A machine-learned model estimated all of the following values to approximate the stated functional; they are not calculations or measurements. Some random noise has been added.

For Bi substituting for Ge at the buried interface of YIn (relaxed from COD 1539397)-covered Ge(110) (remark: an idealized interface), the segregation energy (negative when the best interface site is more stable than a site inside the semiconductor) at the ML-estimated r2SCAN level of theory is -1.12 eV.
The predicted interstitial detachment energy (cost of moving the added interstitial far from the cluster, all species neutral) for Ge (Fd-3m) containing an extra vanadium atom between lattice sites attached to a cluster of one Mg substituted next to a vacancy, using ML-estimated HSE06, is about 2.0 eV.
The ML-estimated r2SCAN data give the segregation energy per atom (most stable interface position minus a position inside the semiconductor) for an interface between Nb3Au2 and SiGe(110) containing an interstitial Fe atom (remark: an idealized interface) as -3.2 eV.
The entry for substitutional Pt on the Si site and Mo substituting for Si side by side in hafnon, HfSiO4 records the ML-estimated HSE06 defect-pair binding energy (all species neutral, positive for attraction) as about 1.9 eV.
Property: neutral-interstitial binding energy; system: the Pt interstitial bound to a complex of one vacancy and three P on adjoining lattice sites in Ge; ML-estimated HSE06 value: 3.95 eV.
[ML-estimated r2SCAN] The film-substrate work of separation (including relaxation, with the impurity remaining on the surface where it is more stable) for the Au(001)/O-ended delafossite-type PtCoO2(0001) boundary decorated with 4.9 atoms of C per square nanometre (remark: not checked against measurements) is 1.13 J/m2.
